Machine-learning estimates, not calculations

[estimated r2SCAN+rVV10] YB2(10-11) [P6/mmm]/NaTmS2(0001) [R-3m] (remark: this method failed a lab check: work of separation): interfacial work of separation = 0.94 J m⁻²
[estimated r2SCAN+rVV10] SrSe(100) [Fm-3m]/C(111) [Fd-3m]: interfacial work of separation = 1 J m⁻²
[estimated r2SCAN+rVV10] NbIr(101) [P4/mmm]/Y3Ge5(001) [Fdd2]: interfacial work of separation = 3.18 J m⁻²
[estimated r2SCAN+rVV10] Rh(111) [Fm-3m]/Bi(01-12) [R-3m]: interfacial work of separation = 2.73 J m⁻²
[estimated r2SCAN+rVV10] P3221 SiO2(10-11) on Fd-3m Lu2Ti2O7(110): interfacial work of separation = 1.32 J m⁻²
[estimated r2SCAN+rVV10] Cu2SnTe3(101) [Imm2]/Zr2Se(110) [Pnnm]: interfacial work of separation = 2.29 J m⁻²
[estimated r2SCAN+rVV10] ThRh3(111) [Pm-3m]/CaSe(100) [Fm-3m] (remark: this method failed a lab check: work of separation): interfacial work of separation = 1.26 J m⁻²
[estimated r2SCAN+rVV10] InSe(0001) [P63/mmc]/AlP(111)B [F-43m]: interfacial work of separation = 0.21 J m⁻²
[estimated r2SCAN+rVV10] Ir3Ge7(100) [Im-3m]/LaOCl(001) [P4/nmm] (remark: this method failed a lab check: work of separation): interfacial work of separation = 0.45 J m⁻²
[estimated r2SCAN+rVV10] Pt2Ge(10-10) [P-62m]/Ti(10-10) [P63/mmc]: interfacial work of separation = 5 J m⁻²
[estimated r2SCAN+rVV10] PbTiO3(100) [Pm-3m]/InGaN2(010) [Pmc21] [wurtzite (10-10)]: interfacial work of separation = 1.49 J m⁻²
[estimated r2SCAN+rVV10] Ir(111) [Fm-3m]/LuVO4(100) [I41/amd] (remark: this method failed a lab check: work of separation): interfacial work of separation = 1 J m⁻²
[estimated r2SCAN+rVV10] Ni2Ge(100) [Pnma]/HfO2(010) [Pbca] (remark: this method failed a lab check: work of separation): interfacial work of separation = 1.35 J m⁻²
[estimated r2SCAN+rVV10] ZrSiO4(110) [I41/amd]/GaO2H(100) [Pnma]: interfacial work of separation = 1.24 J m⁻²
[estimated r2SCAN+rVV10] Ag(111) [Fm-3m]/Ta5Ge3(101) [I4/mcm]: interfacial work of separation = 2.41 J m⁻²
[estimated r2SCAN+rVV10] P6222 TaGe2(0001) on Pm-3m CuAu3(111): interfacial work of separation = 2.55 J m⁻²